{"compound": "Gd2PbS5 (gadolinium lead sulfide)", "space_group": "Pbam", "method": "ML-DFT (r2SCAN)", "Debye temperature of the mean phonon frequency [K]": 339}
{"compound": "La3InTe6 (lanthanum indium telluride)", "space_group": "R3m", "method": "ML-r2SCAN+rVV10", "Debye temperature of the mean phonon frequency [K]": 184}
{"compound": "intermetallic MnRu4Al3", "space_group": "P4/mmm", "method": "ML-DFT (r2SCAN)", "Debye temperature of the mean phonon frequency [K]": 454}
{"compound": "NaAgMnO2 (sodium silver manganese oxide)", "space_group": "C2/m", "method": "ML-r2SCAN+U", "Debye temperature of the mean phonon frequency [K]": 497}
{"compound": "Ba2AlMoO6 (barium aluminum molybdenum oxide)", "space_group": "I4/mmm", "method": "ML-r2SCAN+U", "Debye temperature of the mean phonon frequency [K]": 628}
{"compound": "YInBi6O12 (yttrium indium bismuth oxide)", "space_group": "I222", "method": "ML-r2SCAN+rVV10", "Debye temperature of the mean phonon frequency [K]": 503}
{"compound": "VZnSnO2F5", "space_group": "Pmc21", "method": "ML-DFT (r2SCAN)", "Debye temperature of the mean phonon frequency [K]": 570}
{"compound": "Ba5ZrC5", "space_group": "C2/m", "method": "ML-r2SCAN+rVV10", "Debye temperature of the mean phonon frequency [K]": 551}
{"compound": "Sr2MnCrSe2O12", "space_group": "P312", "method": "ML-DFT (r2SCAN)", "Debye temperature of the mean phonon frequency [K]": 784}
{"compound": "KAgO", "space_group": "Pnma", "method": "ML-DFT (r2SCAN)", "Debye temperature of the mean phonon frequency [K]": 386}
{"compound": "BaSrLu2AtIO4", "space_group": "P4/nmm", "method": "ML-DFT (r2SCAN)", "Debye temperature of the mean phonon frequency [K]": 409}
{"compound": "Ba2GaRuO6 (barium gallium ruthenium oxide)", "space_group": "Fm-3m", "method": "ML-DFT (r2SCAN)", "Debye temperature of the mean phonon frequency [K]": 579}